Task: estimate the ML-r²SCAN result for the Se–Be antisite pair in ordered BeSe0.25S0.75 [Pmn21] (charge: 0).
Answer: defect formation energy E_form of a closely spaced antisite pair 7.08 eV

Q: What does ML-r²SCAN give for amorphous Sr36Si33Ti31 oxynitride with 32% N (remark: a learned potential made the glass)?
A: The formation energy is -2.53 eV/atom.